monoclinic ScCaSrSbO6 (P2_1) was studied in ML-r²SCAN, where its conduction-band effective mass equals 0.8 m_e. Within ML-r2SCAN+rVV10, KHIF (Cm) is found to have a conduction-band effective mass of 0.4 m_e. Within ML-r²SCAN, orthorhombic CrSrO4 (Cmc2_1) is found to have a conduction-band effective mass of 6 m_e. monoclinic Gd3O4Br (Cc) was studied in ML-r²SCAN, where its conduction-band effective mass equals 1.1 m_e. orthorhombic VZnCs2S4 (Fddd) was studied in ML-r2SCAN+rVV10, where its conduction-band effective mass equals 8 m_e. tetragonal GeSi2As4 (I-42m) was studied in ML-r²SCAN, where its conduction-band effective mass equals 0.3 m_e. Within ML-r2SCAN+rVV10, orthorhombic Li6AtI2Br3 (I222) is found to have a conduction-band effective mass of 0.4 m_e. Within ML-r²SCAN, K2Cd(SiO3)2 (R-3m) is found to have a conduction-band effective mass of 0.5 m_e.